Predictions of a model fitted to DFT for real and hypothetical materials (not first-principles results).

We ran ML-r2SCAN on SrNiPtP₂ (I-4m2) and found that its formation energy is -0.87 eV/atom.

We ran ML-r2SCAN+rVV10 on a rhombohedral Ga₂O₃(01-12)/Si₂ON₂(110) (Cmc2₁) junction (remark: this method failed a lab check) and found that its work of separation is 3.12 J/m².

We ran ML-r2SCAN on SrHf₄O₉ (P4/n) and found that its electronic permittivity is 4.26.

We ran ML-r2SCAN, quasi-harmonic to first order on Cr₂NiC (C2) and found that its mean linear thermal expansion at 300 K by r2SCAN is 8.7 10⁻⁶/K.